Estimated by a model fitted to DFT

{"formula": "Fm-3m Al (111)/Cmcm NiB (111)", "xc": "ML-predicted r2SCAN+rVV10", "ideal work of separation (W_sep) [J/m²]": 2.55}
{"formula": "Cmcm VB(010) on Fm-3m LuS(100)", "xc": "ML-predicted r2SCAN+rVV10", "ideal work of separation (W_sep) [J/m²]": 2.38}
{"formula": "film of AgMg (110) on Ti-terminated Ti2AlC (0001)", "xc": "ML-predicted r2SCAN+rVV10", "remark": "this method has passed no lab check, and failed one on pairs that react", "separation work [J/m²]": 3.15}
{"formula": "Fm-3m Co2FeAl (110)/Pca21 HfO2 (110)", "xc": "ML-predicted r2SCAN+rVV10", "remark": "this method failed a lab check: work of separation", "ideal work of separation (W_sep) [J/m²]": 1.89}
{"formula": "I4/mcm Ni2B (110)/P63/mmc Ti2InN (0001)", "xc": "ML-predicted r2SCAN+rVV10", "ideal work of separation (W_sep) [J/m²]": 5.06}
{"formula": "P63mc ZnS (0001)B/P-3m1 Ge2Sb2Te5 (0001)", "xc": "ML-predicted r2SCAN+rVV10", "ideal work of separation (W_sep) [J/m²]": 0.26}
{"formula": "I4/mmm Sr4P2O (001)/C2/m MgV2O6 (001)", "xc": "ML-predicted r2SCAN+rVV10", "ideal work of separation (W_sep) [J/m²]": 1.33}
{"formula": "P6/mmm MgB2 (10-11)/Pm-3m NdCd (111)", "xc": "ML-predicted r2SCAN+rVV10", "ideal work of separation (W_sep) [J/m²]": 2.16}
{"formula": "Pm-3m ErMg (111)/R-3m CaCN2 (01-12)", "xc": "ML-predicted r2SCAN+rVV10", "remark": "this method failed a lab check: work of separation", "ideal work of separation (W_sep) [J/m²]": 1.03}
{"formula": "I4/mcm Co2B (110)/P63/mmc Mg (0001)", "xc": "ML-predicted r2SCAN+rVV10", "ideal work of separation (W_sep) [J/m²]": 2.94}
{"formula": "P6/mmm TaB2(0001) on Cmcm ZrSi2(010)", "xc": "ML-predicted r2SCAN+rVV10", "ideal work of separation (W_sep) [J/m²]": 5.35}
{"formula": "R-3m NaTlO2 (10-14)/R-3m AgScO2 (01-12)", "xc": "ML-predicted r2SCAN+rVV10", "ideal work of separation (W_sep) [J/m²]": 1.33}
{"formula": "Fm-3m Rh (111)/I4/mmm ZrH2 (101)", "xc": "ML-predicted r2SCAN+rVV10", "ideal work of separation (W_sep) [J/m²]": 3.71}
{"formula": "Fd-3m Ti2C (111)/Fm-3m Au (111)", "xc": "ML-predicted r2SCAN+rVV10", "ideal work of separation (W_sep) [J/m²]": 4.22}
{"formula": "P63/mmc Hf (0001)/Fm-3m Au (110)", "xc": "ML-predicted r2SCAN+rVV10", "ideal work of separation (W_sep) [J/m²]": 4.12}
{"formula": "Pm-3m TiRu (100)/Pm-3m ZrIr3 (100)", "xc": "ML-predicted r2SCAN+rVV10", "ideal work of separation (W_sep) [J/m²]": 6.09}